Properties predicted by machine learning for known or invented materials

[ML-DFT (r2SCAN)] La3Sn/amorphous HfO2 stack (remark: a learned potential made the glass; this method failed a lab check): Φm,eff = 3.26 eV
[ML-r2SCANh] LiCa3GaAs2S2 [P2/m]: formation energy per atom = -1.64 eV atom⁻¹
[ML-DFT (r2SCAN)] Po8C2O [C2/m], (010) surface: vacuum work function = 4.32 eV
[ML-r2SCAN with hybrid band edges] amorphous Ti0.8Zr0.2O1.8/4H-SiC heterojunction (remark: a learned potential made the glass; this method failed a lab check): electron injection barrier = -0.41 eV
[ML-DFT (r2SCAN)] Ta2LuRu3Si3 [Cm]: modulus of rigidity (G) = 106 GPa
[ML-DFT (r2SCAN)] La3Ga/amorphous HfO2 stack (remark: a learned potential made the glass): ideal work of separation with unrelaxed surfaces = 3.08 J/m2
[ML-DFT (r2SCAN)] Dy4RhIn [F-43m] (remark: 4f levels left out): predicted E_gap = 0.00 eV
[ML-DFT (r2SCAN)] Zr6FeAl2/BeTe(001) interface: interfacial energy σ = 0.16 J/m2